# Estimates from a network trained on simulations for real and hypothetical materials

According to ML-r²SCAN+rVV10, the 1L PtTe2/AuIn2 (111) interface has a unrelaxed work of separation of 0.6 J/m².
According to ML-BEEF-vdW, on RPBE's structures, a (010)-oriented CaPtSe surface (space group Pca2_1) has an adsorption energy of CO by BEEF-vdW of -1.0 eV.
According to ML-DFT (r2SCAN), a (11-20)-oriented Zr2CoW3 surface (space group P6_3/mmc) has a work function of 4.0 eV.
At the ML model of the study of adsorption in HSE06 (starting from r²SCAN's structures) level, a (0001)-oriented Sr11Ta3O18 surface (space group P-3) shows an adsorption energy of S by HSE06 of -1.6 eV.
According to ML-r²SCAN+rVV10, TiTeO3·H2O (space group P2_1/c) (remark: without LO-TO splitting) has a top optical phonon of 3360 cm⁻¹.
According to ML-DFT (r2SCAN), a-C49S24B19N8 (2.914 g/cm3) (remark: a learned potential made the glass) has a static dielectric constant of 11.
According to ML-r²SCAN+rVV10, a-Sb43Se35Ge22 (remark: a learned potential made the glass) has a Young's modulus of 29 GPa.
According to ML-r²SCAN+rVV10, C15H18TaOP (space group P21) has a hole mass of 10 m_e.